Machine-learning estimates, not calculations

Compound	Theory	Remark	Work of separation [J/m²]
α-Po(100) deposited on tetragonal BAsO4(100)	estimated r²SCAN+rVV10	this method failed a lab check: work of separation	0.36
cubic CoAl(110) deposited on tetragonal MnO2(110)	estimated r²SCAN+rVV10	this method failed a lab check: work of separation	2.4